Within ML-DFT-r2SCAN, hexagonal Sr-Al-Sn compound Sr5Al5Sn (No. 187) is found to have an estimated band gap of 0.00 eV.
Within ML-r²SCAN+rVV10, orthorhombic Y-Mg-Au compound Y13Mg2Au3 (No. 26) is found to have an estimated band gap of 0.00 eV.
orthorhombic Ti-Nb-Mo-Al compound Ti4NbMoAl2 (No. 38) was studied in ML-DFT-r2SCAN, where its estimated band gap equals 0.00 eV.
Within ML-DFT-r2SCAN, Zr5NiRu3 (P2/m) is found to have an estimated band gap of 0.00 eV.
Within ML-DFT-r2SCAN, monoclinic BiLiAs2O7 (No. 5) is found to have an estimated band gap of 3.62 eV.
Within ML-DFT-r2SCAN, MnFe3Ag8Pd6 (I4mm) is found to have an estimated band gap of 0.00 eV.
Within ML-DFT-r2SCAN, orthorhombic Sr4Ba2Si3Ge3P12 (No. 35) is found to have an estimated band gap of 0.83 eV.
orthorhombic La2Te4SeS (No. 38) was studied in ML-r²SCAN+rVV10, where its estimated band gap equals 0.00 eV.
monoclinic zinc tetrafluoroborate (No. 12) was studied in ML-r²SCAN+rVV10, where its estimated band gap equals 7.13 eV.
Within ML-r²SCAN+rVV10, rhombohedral FeAsI (No. 166) is found to have an estimated band gap of 0.05 eV.
Within ML-DFT-r2SCAN, TcIrAl3 (Cmcm) is found to have an estimated band gap of 0.00 eV.
Within ML-r²SCAN+rVV10, monoclinic Hg2CrTa2Te6 (mercury chromium tantalum telluride) (No. 12) is found to have an estimated band gap of 0.00 eV.
trigonal TiCr5Pr5BaO18 (No. 143) was studied in ML-r²SCAN+U (remark: 4f levels left out), where its estimated band gap equals 2.49 eV.
Within ML-r²SCAN+U, trigonal RbSrBiF6 (rubidium strontium bismuth fluoride) (No. 143) is found to have an estimated band gap of 5.73 eV.
Within ML-DFT-r2SCAN, trigonal CaOs2B2 (calcium osmium boride) (No. 165) is found to have an estimated band gap of 0.00 eV.
Eu3Mg5Si5 (Pnma) was studied in ML-DFT-PBEsol, where its estimated band gap equals 0.00 eV.